Machine-learning estimates, not calculations

With surrogate r²SCAN+rVV10, we obtain for lutetium monosulfide (100) [Fm-3m] with a VRh3 (100) [Pm-3m] overlayer a W_sep of 3.08 J/m2.
Calculations on barium selenide (100) [Fm-3m] with a barium hydride iodide (001) [P4/nmm] overlayer with surrogate r²SCAN+rVV10 yield a W_sep of 0.34 J/m2.
With surrogate r²SCAN+rVV10, we obtain for dicobalt silicide (100) [Pnma] with a ZrRu (100) [Pm-3m] overlayer a W_sep of 5.4 J/m2.
Calculations on cesium lead bromide (100) [Pm-3m] with a SrGa4O7 (100) [C2/c] overlayer with surrogate r²SCAN+rVV10 yield a W_sep of 0.97 J/m2.
With surrogate r²SCAN+rVV10, we obtain for Pd3Sn (110) [Pm-3m] with a titanium diboride (10-12) [P6/mmm] overlayer a W_sep of 3.86 J/m2.
Calculations on tungsten diselenide (0001) [P63/mmc] with a trititanium aluminide (0001) [P63/mmc] overlayer with surrogate r²SCAN+rVV10 (remark: this method failed a lab check: work of separation) yield a W_sep of 1.2 J/m2.
With surrogate r²SCAN+rVV10, we obtain for bismuth indate (010) [Pna21] with a zirconium (10-11) [P63/mmc] overlayer (remark: this method failed a lab check: work of separation) a W_sep of 4.68 J/m2.
Calculations on Fm-3m Li2Se(110) on P4mm BaTiO3(100) with surrogate r²SCAN+rVV10 yield a W_sep of 1.01 J/m2.
With surrogate r²SCAN+rVV10, we obtain for copper zinc silicon sulfide (010) [Pmn21] with a cobalt aluminide (110) [Pm-3m] overlayer (remark: this method failed a lab check: work of separation) a W_sep of 1.2 J/m2.
Calculations on TmNiSb (100) [F-43m] with a Pd13Te3 (100) [Fd-3m] overlayer with surrogate r²SCAN+rVV10 (remark: this method failed a lab check: work of separation) yield a W_sep of 2.8 J/m2.
Calculations on barium zinc oxysulfide (110) [Cmcm] with a lanthanum oxytelluride (101) [I4/mmm] overlayer with surrogate r²SCAN+rVV10 yield a W_sep of 1.34 J/m2.
With surrogate r²SCAN+rVV10, we obtain for Fm-3m LaTe(100) on Fm-3m NaCl(100) (remark: this method failed a lab check: work of separation) a W_sep of 0.24 J/m2.
Calculations on dicalcium germanide (100) [Pnma] with an yttrium phosphate (110) [I41/amd] overlayer with surrogate r²SCAN+rVV10 yield a W_sep of 0.68 J/m2.
With surrogate r²SCAN+rVV10, we obtain for calcium (100) [Fm-3m] with a TiIr3 (111) [Pm-3m] overlayer a W_sep of 2.64 J/m2.
With surrogate r²SCAN+rVV10, we obtain for ruthenium dioxide (100) [P42/mnm] with a Co2MnGa (110) [Fm-3m] overlayer a W_sep of 3.05 J/m2.
With surrogate r²SCAN+rVV10, we obtain for beryllium selenide (110) [F-43m] with a nickel monosilicide (111) [Pnma] overlayer (remark: this method failed a lab check: work of separation) a W_sep of 1.19 J/m2.
Calculations on AlInAs2 (112) [P-4m2] [zincblende (110)] with a sodium bromide (110) [Fm-3m] overlayer with surrogate r²SCAN+rVV10 yield a W_sep of 0.66 J/m2.
Calculations on antimony triiodide (0001) [R-3] with a carbon (111) [Fd-3m] overlayer with surrogate r²SCAN+rVV10 yield a W_sep of 0.53 J/m2.
With surrogate r²SCAN+rVV10, we obtain for indium monotelluride (111) [Fm-3m] with a FeAl6 (001) [Cmcm] overlayer a W_sep of 1.31 J/m2.
With surrogate r²SCAN+rVV10, we obtain for P-4m2 AlGaAs2(112) [zincblende (110)] on P-4m2 Si3Ge(110) [diamond structure (100)] a W_sep of 1.57 J/m2.
Calculations on yttrium monosilicide (010) [Cmcm] with a ruthenium (10-10) [P63/mmc] overlayer with surrogate r²SCAN+rVV10 yield a W_sep of 4.17 J/m2.
With surrogate r²SCAN+rVV10, we obtain for niobium (110) on top of molybdenum mononitride (0001) (remark: this method has passed no lab check, and failed one on pairs that react) a W_sep of 4.98 J/m2.
With surrogate r²SCAN+rVV10, we obtain for Ru2B3 (10-10) [P63/mmc] with a TbHg (110) [Pm-3m] overlayer a W_sep of 3.26 J/m2.
With surrogate r²SCAN+rVV10, we obtain for iron (110) on top of potassium bromide (001) (remark: this method failed a lab check: a work of adhesion's change between two substrates) a W_sep of 0.43 J/m2.
With surrogate r²SCAN+rVV10, we obtain for P63/mmc Be(10-10) on P63mc ZnO(10-10) (remark: this method failed a lab check: work of separation) a W_sep of 2.13 J/m2.
Calculations on NdPt2 (111) [Fd-3m] with a tantalum (100) [Im-3m] overlayer with surrogate r²SCAN+rVV10 yield a W_sep of 3.9 J/m2.
With surrogate r²SCAN+rVV10, we obtain for I4/mmm Ca4Sb2O(001) on P4/nmm BaHfN2(001) a W_sep of 0.49 J/m2.
With surrogate r²SCAN+rVV10, we obtain for nickel monoaluminide (110) on top of vanadium nitride (110) (remark: this method has passed no lab check, and failed one on pairs that react) a W_sep of 3.13 J/m2.
With surrogate r²SCAN+rVV10, we obtain for ruthenium (0001) on top of potassium bromide (001) (remark: this method failed a lab check: a work of adhesion's change between two substrates) a W_sep of 0.59 J/m2.
Calculations on platinum (110) [Fm-3m] with a HfIr3 (100) [Pm-3m] overlayer with surrogate r²SCAN+rVV10 yield a W_sep of 5.47 J/m2.
With surrogate r²SCAN+rVV10, we obtain for Cmc21 Zn2PN3(100) on R-3c TeO3(01-12) a W_sep of 2.45 J/m2.
With surrogate r²SCAN+rVV10, we obtain for iridium (001) on top of aluminum nitride (11−20) (remark: this method failed its lab check) a W_sep of 3.13 J/m2.